Estimates, from a fitted model

# ML-estimated energy gap [electronvolts]; ML-estimated Young's modulus [GPa]; ML-estimated bulk modulus K [gigapascals]
Ba0.7Ca0.3H2: 3.49, 56, 35.4
Hf(SbO4)F: 4.34, 170, 127
Eu2TiZnO6: 2.91, 190, 170
Ga0.4In0.6Se: 1.18, 46, 34.2
Li2Al2S6Sn: 3.22, 47, 31.4
Mg0.41Cd2.59P2: 0.93, 69, 64
Al0.18B0.82N (#216): 5.88, 677, 339
KHfCuSe3: 1.11, 53, 37.9